Estimated by a model fitted to DFT

ML-estimated r2SCAN+rVV10 run on Li (100) covered by Pt₂Si (101) finished: work of separation W_sep = 2.8 J m⁻²
ML-estimated r2SCAN+rVV10 run on Fm-3m Ag(111) on F-43m BeSe(111)A (remark: this method failed a lab check: work of separation) finished: work of separation W_sep = 0.8 J m⁻²
ML-estimated r2SCAN+rVV10 run on P63/mmc Mg(0001) on Fm-3m Li2O(111) (remark: this method failed a lab check: work of separation) finished: work of separation W_sep = 0.5 J m⁻²
ML-estimated r2SCAN+rVV10 run on P63/mmc NiAs(10-11) on Cmm2 V2MoO8(010) (remark: this method failed a lab check: work of separation) finished: work of separation W_sep = 1.4 J m⁻²
ML-estimated r2SCAN+rVV10 run on Ca₂Ge (100) covered by TiRe (111) (remark: this method failed a lab check: work of separation) finished: work of separation W_sep = 2.2 J m⁻²
ML-estimated r2SCAN+rVV10 run on SrCu₂O₂ (100) covered by GaSe (0001) (P6₃/mmc) finished: work of separation W_sep = 0.5 J m⁻²
ML-estimated r2SCAN+rVV10 run on MoB (001) covered by Fe (100) finished: work of separation W_sep = 5 J m⁻²
ML-estimated r2SCAN+rVV10 run on PbTe (110) covered by AgCl (100) finished: work of separation W_sep = 0.6 J m⁻²
ML-estimated r2SCAN+rVV10 run on C2/m TaSb2(10-1) on I4/mcm Ta2B(101) finished: work of separation W_sep = 2.5 J m⁻²
ML-estimated r2SCAN+rVV10 run on InP (110) covered by In (101) (remark: this method failed a lab check: work of separation) finished: work of separation W_sep = 0.8 J m⁻²
ML-estimated r2SCAN+rVV10 run on Cu₂ZnSiS₄ (010) covered by TiTc (100) (remark: this method failed a lab check: work of separation) finished: work of separation W_sep = 2.1 J m⁻²
ML-estimated r2SCAN+rVV10 run on Rb₂HgO₂ (001) covered by TiGe₂ (111) (remark: this method failed a lab check: work of separation) finished: work of separation W_sep = 0.4 J m⁻²
ML-estimated r2SCAN+rVV10 run on P63/mmc Ti2GaN(10-10) on Cmcm ScGe(111) finished: work of separation W_sep = 1.4 J m⁻²
ML-estimated r2SCAN+rVV10 run on RbLaSe₂ (0001) covered by ZrB₁₂ (111) (remark: this method failed a lab check: work of separation) finished: work of separation W_sep = 0.5 J m⁻²
ML-estimated r2SCAN+rVV10 run on hexagonal CdS (101̄0) covered by WB₂ (0001) (remark: this method failed a lab check: work of separation) finished: work of separation W_sep = 2.5 J m⁻²
ML-estimated r2SCAN+rVV10 run on Fd-3m LaNi2(110) on Ia-3 Y2O3(110) (remark: this method failed a lab check: work of separation) finished: work of separation W_sep = 1.7 J m⁻²
ML-estimated r2SCAN+rVV10 run on Ti₅Si₃ (101̄1) covered by Sb₂Te (0001) finished: work of separation W_sep = 2.3 J m⁻²
ML-estimated r2SCAN+rVV10 run on TmN (100) covered by Si₃Ge (110) [diamond structure (100)] finished: work of separation W_sep = 1.9 J m⁻²
ML-estimated r2SCAN+rVV10 run on Pm-3m LaSn3(100) on Fm-3m Cu(111) finished: work of separation W_sep = 2.2 J m⁻²
ML-estimated r2SCAN+rVV10 run on Cu (111)/V-terminated SrVO₃ (001) (cubic perovskite type) (remark: this method has passed no lab check, and failed one on pairs that react) finished: work of separation W_sep = 1.3 J m⁻²
ML-estimated r2SCAN+rVV10 run on Zr (0001)/TaSi₂ (101̄1) (C40 type) (remark: this method has passed no lab check, and failed one on pairs that react) finished: work of separation W_sep = 3.8 J m⁻²
ML-estimated r2SCAN+rVV10 run on TlBiS₂ (0001) covered by PdAs₂ (111) (remark: this method failed a lab check: work of separation) finished: work of separation W_sep = 0.6 J m⁻²
ML-estimated r2SCAN+rVV10 run on LaTaO₄ (001) covered by TbMg (100) (remark: this method failed a lab check: work of separation) finished: work of separation W_sep = 1.9 J m⁻²
ML-estimated r2SCAN+rVV10 run on Pnma Cr3C(010) on Im-3m W(110) finished: work of separation W_sep = 6.2 J m⁻²